Surrogate-model predictions

Crystal & Theory & Remark & Work of separation [J/m²] \\
\hline
In(101) on top of SnO(001) & ML-r2SCAN+rVV10 & this method failed a lab check: work of separation & 0.37 \\